Task: estimate the ML-DFT (r2SCAN) result for amorphous Ge37As33Se30 (remark: a learned potential made the glass).
Answer: static dielectric constant 18.0

Q: What does ML-DD-RSH-CAM give for an Al-for-Si substitution in ZnSiN₂ (No. 86) (remark: further charges may be stable)?
A: The transition level above valence band (0/-1) is 1.17 eV.

Task: estimate the ML-DFT (r2SCAN) result for Y₅Ir₃ (No. 193).
Answer: formation energy -0.81 eV per atom

Task: estimate the ML-r2SCAN+rVV10 result for a-Si₀.₅₅B₀.₂Ca₀.₁₆Al₀.₀₉OxNy (N/(N+O) = 0.32) (remark: a learned potential made the glass).
Answer: density 2.60 g/cm³

Task: estimate the ML-hybrid DFT (HSE06) result for HNd₂RuO₆ (No. 14) (remark: 4f levels left out).
Answer: estimated band gap 1.82 eV

Task: estimate the ML-DFT (r2SCAN) result for ordered BaSi₀.₁₂₅Ge₀.₈₇₅Ag₂S₄ (No. 166).
Answer: static dielectric constant 12.6

Q: What does ML-r2SCAN+rVV10 give for the α-cristobalite-structured SiO₂ (111)–Pb (111) interface (remark: this method failed a lab check)?
A: The work of separation is 0.39 J/m².

Task: estimate the ML-DFT (r2SCAN) result for KBaBiWO₆ (No. 5).
Answer: electronic permittivity 4.65

Q: What does ML-r2SCAN+rVV10 give for a neutral Sr vacancy in SrAu₃ (No. 221) (Sr-rich)?
A: The formation energy is 2.78 eV.

Task: estimate the ML-DFT (r2SCAN) result for FrF (103) (No. 129).
Answer: surface energy 0.17 J/m²

Q: What does ML-r2SCAN+rVV10 give for Na2Bi2Hf3Te10 (C2/c)?
A: The estimated band gap is 0.96 eV.

Task: estimate the ML-hybrid DFT (HSE06) result for a N-for-O substitution in Ga₂Si₂O₇ (No. 14) (remark: further charges may be stable).
Answer: transition level above valence band (0/-1) 2.89 eV

Task: estimate the ML-DD-RSH-CAM result for a Ta-for-W substitution in Sr₃WN₄ (No. 31) (remark: further charges may be stable).
Answer: transition level above valence band (0/-1) 1.31 eV

Task: estimate the ML-r2SCAN+rVV10 result for Ba₃TiS₅ (001) covered by TiNb₃O₆ (101̄1) (remark: this method failed a lab check).
Answer: work of separation 1.14 J/m²

Q: What does ML-r2SCAN+rVV10 with HSE06 band edges give for the ZnSiO₃ (100)/CoF₂ (100) interface?
A: The valence offset (film less substrate) is -0.59 eV.

Task: estimate the ML-DFT (r2SCAN) result for MgFeCoO4 (Imma).
Answer: electronic permittivity 5.39